Within ML-r²SCAN+rVV10 with HSE06 band edges, a S$_{i}$ center in Mg$_4$Te$_3$S (Pmn2$_1$, #31) (at the chemical potential limit most favorable to the defect) (remark: further charges may be stable) is found to have a defect formation energy of the +1 charge state for E$_F$ at the valence band edge of 1.51 eV.

A H$_{i}$ center in MgCdTe$_2$ (P3m1, #156) (at the chemical potential limit most favorable to the defect) was studied in ML-r²SCAN+rVV10 with HSE06 band edges (remark: further charges may be stable), where its defect formation energy of the +1 charge state for E$_F$ at the valence band edge equals 0.98 eV.

A V$_{Br}$ center in Ca$_2$ZnO$_2$Br (R$\bar{3}$m, #166) (at the chemical potential limit most favorable to the defect) was studied in ML-r²SCAN with HSE06 band edges (remark: further charges may be stable), where its defect formation energy of the +1 charge state for E$_F$ at the valence band edge equals -0.75 eV.

A V$_{Ag}$ center in Ag$_2$HgSiS$_4$ (Pmn2$_1$, #31) (at the chemical potential limit most favorable to the defect) was studied in ML-r²SCAN with HSE06 band edges (remark: further charges may be stable), where its defect formation energy of the +1 charge state for E$_F$ at the valence band edge equals 0.99 eV.

A Se$_{As}$ center in RbGe$_3$As$_3$ (Pnma, #62) (at the chemical potential limit most favorable to the defect) was studied in ML-r²SCAN+rVV10 with HSE06 band edges (remark: further charges may be stable), where its defect formation energy of the +1 charge state for E$_F$ at the valence band edge equals 0.49 eV.

Within ML-r²SCAN with HSE06 band edges, an O$_{i}$ center in Na$_3$VO$_3$Se (P2$_1$/m, #11) (at the chemical potential limit most favorable to the defect) (remark: further charges may be stable) is found to have a defect formation energy of the +1 charge state for E$_F$ at the valence band edge of 1.38 eV.

A Pm$_{Ca}$ center in CaLaAgTe$_3$ (P2$_1$/m, #11) (at the chemical potential limit most favorable to the defect) was studied in ML-r²SCAN+rVV10 with HSE06 band edges (remark: further charges may be stable), where its defect formation energy of the +1 charge state for E$_F$ at the valence band edge equals -0.63 eV.

A V$_{Cu}$ center in CuBiS$_3$ (R$\bar{3}$, #148) (at the chemical potential limit most favorable to the defect) was studied in ML-r²SCAN+rVV10 with HSE06 band edges (remark: further charges may be stable), where its defect formation energy of the +1 charge state for E$_F$ at the valence band edge equals 0.48 eV.

An Al$_{Sn}$ center in TlSnCS$_4$ (P2$_1$/c, #14) (at the chemical potential limit most favorable to the defect) was studied in ML-r²SCAN with HSE06 band edges (remark: further charges may be stable), where its defect formation energy of the +1 charge state for E$_F$ at the valence band edge equals 0.17 eV.

Within ML-r²SCAN with HSE06 band edges, a Zr$_{Lu}$ center in LuBiO$_3$ (Pnma, #62) (at the chemical potential limit most favorable to the defect) (remark: further charges may be stable) is found to have a defect formation energy of the +1 charge state for E$_F$ at the valence band edge of -1.42 eV.

Within ML-r²SCAN+rVV10 with HSE06 band edges, P on S's site in TiS3 (P21/m) (in the growth that favours it most) (remark: further charges may be stable) is found to have a defect formation energy of the +1 charge state for E$_F$ at the valence band edge of 1.74 eV.

Within ML-r²SCAN with HSE06 band edges, a V$_{Mg}$ center in Mg$_2$SbO$_2$(AsO$_4$) (Cmc2$_1$, #36) (at the chemical potential limit most favorable to the defect) (remark: further charges may be stable) is found to have a defect formation energy of the +1 charge state for E$_F$ at the valence band edge of 3.04 eV.